ML-HSE06+SOC gives the Al0.5Ga0.5As0.8125P0.1875/In0.125Ga0.875P heterojunction, strained to AlAs0.9375P0.0625 (001) an estimated bandgap of the second layer of 1.74 eV.

ML-HSE06+SOC gives the Ge/In0.6875Al0.3125As heterojunction, strained to GaSb (001) an estimated bandgap of the second layer of 0.75 eV.

ML-HSE06+SOC gives the GaAs0.375Sb0.625/GaAs0.4375Sb0.5625 heterojunction, strained to GaAs (110) an estimated bandgap of the second layer of 0.68 eV.

ML-HSE06+SOC predicts that the CdS0.3125Se0.6875/Al0.5Ga0.5Sb heterojunction, strained to GaSb (001) has an estimated bandgap of the second layer of 1.19 eV.

ML-HSE06+SOC predicts that Hg0.6875Cd0.3125S0.0625Se0.9375/MgS0.4375Te0.5625 on ZnTe(001) has an estimated bandgap of the second layer of 2.80 eV.

ML-HSE06+SOC predicts that the Si0.5625Ge0.4375/Zn0.5Mg0.5Se0.4375Te0.5625 heterojunction, strained to GaAs0.75Sb0.25 (001) has an estimated bandgap of the second layer of 2.07 eV.

ML-HSE06+SOC gives the Hg0.3125Cd0.6875S/Si heterojunction, strained to CdS (110) an estimated bandgap of the second layer of 0.496 eV.

ML-HSE06+SOC predicts that In0.1875Al0.8125As/AlAs on Al0.6875Ga0.3125As(001) has an estimated bandgap of the second layer of 1.98 eV.

ML-HSE06+SOC gives the Al0.5Ga0.5N/In0.125Al0.875N heterojunction, strained to GaN (10−10) an estimated bandgap of the second layer of 4.15 eV.

ML-HSE06+SOC gives the CdSe/Zn0.3125Mg0.6875S0.25Se0.75 heterojunction, strained to CdSe (001) an estimated bandgap of the second layer of 2.71 eV.

ML-HSE06+SOC gives Hg0.375Zn0.625Se/Zn0.125Mg0.875S0.75Te0.25 on InP(001) an estimated bandgap of the second layer of 2.94 eV.

ML-HSE06+SOC predicts that InP/In0.25Al0.75As0.75Sb0.25 on InP(001) has an estimated bandgap of the second layer of 1.61 eV.

ML-HSE06+SOC predicts that the In0.1875Ga0.8125P/In0.4375Ga0.5625As0.9375P0.0625 heterojunction, strained to GaAs (001) has an estimated bandgap of the second layer of 0.86 eV.

ML-HSE06+SOC predicts that the Zn0.375Cd0.625Se/In0.3125Ga0.6875Sb heterojunction, strained to InP (001) has an estimated bandgap of the second layer of 0.391 eV.

ML-HSE06+SOC gives the Si0.3125Ge0.6875/Si0.40625Ge0.59375 heterojunction, strained to Si0.9375Ge0.0625 (001) an estimated bandgap of the second layer of 0.74 eV.

ML-HSE06+SOC predicts that In0.5625Ga0.4375P/GaAs0.5P0.5 on Hg0.5Cd0.5S(110) has an estimated bandgap of the second layer of 0.69 eV.

ML-HSE06+SOC predicts that the In0.25Al0.5625Ga0.1875As/Al0.9375Ga0.0625As0.5625Sb0.4375 heterojunction, strained to InAs (001) has an estimated bandgap of the second layer of 1.28 eV.

ML-HSE06+SOC gives ZnTe/CdTe on CdTe(110) an estimated bandgap of the second layer of 1.25 eV.

ML-HSE06+SOC gives the In0.1875Al0.5625Ga0.25Sb/InAs heterojunction, strained to In0.375Al0.625As (001) an estimated bandgap of the second layer of 0.358 eV.

ML-HSE06+SOC predicts that the In0.5Ga0.5As0.9375Sb0.0625/In0.0625Al0.9375As0.0625P0.9375 heterojunction, strained to GaAs (001) has an estimated bandgap of the second layer of 1.90 eV.

ML-HSE06+SOC gives the Si0.03125Ge0.96875/Si0.46875Ge0.53125 heterojunction, strained to InAs (110) an estimated bandgap of the second layer of 0.181 eV.

ML-HSE06+SOC predicts that the GaAs0.6875Sb0.3125/In0.25Ga0.75P heterojunction, strained to AlAs0.875Sb0.125 (001) has an estimated bandgap of the second layer of 1.72 eV.

ML-HSE06+SOC gives Hg0.4375Cd0.25Mg0.3125Te/Hg0.375Cd0.625Te on CdTe(001) an estimated bandgap of the second layer of 0.577 eV.

ML-HSE06+SOC gives the CdS/In0.3125Ga0.6875As heterojunction, strained to In0.3125Ga0.6875As (001) an estimated bandgap of the second layer of 0.77 eV.

ML-HSE06+SOC gives the GaAs/Al0.5Ga0.5As0.75P0.25 heterojunction, strained to In0.25Al0.75As (001) an estimated bandgap of the second layer of 1.65 eV.

ML-HSE06+SOC gives the In0.5Ga0.5P/Al0.25Ga0.75As0.8125P0.1875 heterojunction, strained to GaAs (001) an estimated bandgap of the second layer of 1.78 eV.

ML-HSE06+SOC predicts that the Al0.5625Ga0.4375As/Si0.125Ge0.875 heterojunction, strained to ZnSe (001) has an estimated bandgap of the second layer of 0.79 eV.

ML-HSE06+SOC gives the In0.8125Al0.1875As0.375P0.625/In0.5625Al0.25Ga0.1875P heterojunction, strained to InP (001) an estimated bandgap of the second layer of 1.71 eV.

ML-HSE06+SOC gives the In0.1875Al0.8125As/In0.375Al0.625As0.5P0.5 heterojunction, strained to GaAs (110) an estimated bandgap of the second layer of 1.86 eV.

ML-HSE06+SOC predicts that the In0.0625Ga0.9375As0.1875Sb0.8125/AlAs0.5Sb0.5 heterojunction, strained to MgS0.5Te0.5 (110) has an estimated bandgap of the second layer of 1.52 eV.

ML-HSE06+SOC predicts that the In0.25Ga0.75As/Ge0.9375Sn0.0625 heterojunction, strained to Ge (110) has an estimated bandgap of the second layer of 0.479 eV.

ML-HSE06+SOC predicts that the Hg0.125Mg0.875Se/GaP0.1875Sb0.8125 heterojunction, strained to InAs (001) has an estimated bandgap of the second layer of 0.517 eV.